Estimates, from a fitted model

props['Ca₂GdNbO₆']['ML-estimated energy gap'] = '3.86 electron volts'

props['Sr₃Dy₂P₄S₁₆ (Pbcn, no. 60)']['ML-estimated energy gap'] = '3.06 electron volts'

props['PrGeO₄']['ML-estimated energy gap'] = '4.99 electron volts'

props['Ce₄Br₃Te₄']['ML-estimated energy gap'] = '1.97 electron volts'